Q: What does ML-RPBE give for the (001) surface plane of tetragonal Mg4AlSn in P4/mmm?
A: The DFT (RPBE) adsorption energy for Cl* is -1.6 eV.

Q: What does ML-BEEF-vdW, on RPBE's structures give for the (001) surface plane of tetragonal Pd12InBi3 in P4/mmm?
A: The ΔE_CO* (BEEF-vdW) is -1.5 eV.

Q: What does an ML model of the study of adsorption in HSE06+D4 (starting from r2SCAN's structures) give for the (10-14) surface plane of rhombohedral TiWV2 in R-3m?
A: The energy of adsorption of OH from the D4-corrected HSE06 hybrid functional is -2.4 eV.

Task: estimate the ML model of the study of adsorption in HSE06+D4 (starting from r2SCAN's structures) result for the (110) surface plane of tetragonal Sc2MnPb in P4/mmm.
Answer: energy of adsorption of CO from the D4-corrected HSE06 hybrid functional -2.5 eV

Q: What does ML-r2SCAN give for the (001) surface plane of orthorhombic AcPd2Pb in Pmma?
A: The E_ads of CH3 (r2SCAN) is 0.8 eV.

Q: What does ML-r2SCAN give for the (101) surface plane of tetragonal La5AgSi2 in I4/mcm?
A: The DFT-r2SCAN adsorption energy of atomic carbon is 1.3 eV.

Q: What does ML-RPBE give for the (110) surface plane of orthorhombic Fe5CoPt4 in Pmmm?
A: The E_ads of CO (RPBE) is -1.2 eV.

Q: What does ML-r2SCAN give for the (101) surface of TmAl2P2 in I4/mmm?
A: The DFT-r2SCAN adsorption energy of atomic sulfur is -2.2 eV.

Q: What does ML-r2SCAN give for the (-221) surface plane of triclinic Ni7PtSi8 in P-1?
A: The E_ads of OH (r2SCAN) is -1.4 eV.

Task: estimate the ML-r2SCAN result for the (01-12) surface plane of rhombohedral Ba6PtAu2S in R3.
Answer: E_ads of H2O (r2SCAN) -0.8 eV

Q: What does ML-RPBE give for the (11-20) surface plane of hexagonal Ca2NiCu3 in P63/mmc?
A: The DFT (RPBE) adsorption energy for H* is -0.6 eV.

Task: estimate the ML-r2SCAN result for the (211) surface of La3O4 in I-43d.
Answer: DFT-r2SCAN adsorption energy of atomic hydrogen -1.0 eV

Q: What does ML-RPBE give for the (331) surface plane of cubic Rh2FeGa in Fm-3m?
A: The DFT (RPBE) adsorption energy for H* is -0.5 eV.

Task: estimate the ML-RPBE result for the (116) surface plane of tetragonal BaAl2Sn2 in I4/mmm.
Answer: DFT (RPBE) adsorption energy for H* -0.1 eV

Q: What does an ML model of the study of adsorption in HSE06+D4 (starting from r2SCAN's structures) give for the (001) surface plane of tetragonal SrTh3SiN3 in I4/mmm?
A: The energy of adsorption of oxygen from D4-corrected HSE06 is -1.7 eV.

Task: estimate the ML-BEEF-vdW, on RPBE's structures result for the (131) surface plane of orthorhombic Cu11Ga in Cmmm.
Answer: ΔE_CO* (BEEF-vdW) -0.7 eV

Q: What does ML-r2SCAN give for the (114) surface plane of tetragonal ScGa2FeNi5 in P4/nmm?
A: The DFT-r2SCAN adsorption energy of atomic hydrogen is -0.9 eV.

Task: estimate the ML model of the study of adsorption in HSE06 (starting from r2SCAN's structures) result for the (0001) surface plane of rhombohedral Cs2Mo2Y in R-3m.
Answer: hydrogen adsorption energy calculated with the HSE06 hybrid functional -0.2 eV

Task: estimate the ML-RPBE result for the (001) surface of LaFe2AuTe2O12 in P-1.
Answer: DFT (RPBE) adsorption energy for H* -1.4 eV

Task: estimate the ML-RPBE result for the (112) surface plane of tetragonal Pt2NiAl in I4/mmm.
Answer: DFT (RPBE) adsorption energy for H* -0.4 eV

Q: What does ML-r2SCAN give for the (010) surface plane of orthorhombic TiO6Ga6 in Immm?
A: The DFT-r2SCAN adsorption energy of atomic nitrogen is 0.8 eV.

Task: estimate the ML-r2SCAN result for the (10-12) surface plane of trigonal ScZr2N3 in P-3m1.
Answer: DFT-r2SCAN adsorption energy of atomic fluorine -2.5 eV

Task: estimate the ML-r2SCAN result for the (110) surface plane of tetragonal Ag2CuPSe4 in I-42m.
Answer: DFT-r2SCAN adsorption energy of atomic oxygen 1.2 eV

Q: What does ML-BEEF-vdW, on RPBE's structures give for the (110) surface of V3Zn in Fm-3m?
A: The ΔE_OOH* (BEEF-vdW) is 1.8 eV.